Rough figures, taken from calculations and perturbed at random

{"formula": "ferroelectric orthorhombic HfO₂", "case": "Ti–Si complex (TiHf–SiHf)", "xc": "approximate DFT-HSE06", "E_bind for (Si_Hf–Ti_Hf)× from Si_Hf× + Ti_Hf× (positive means attraction) [eV]": 0.52}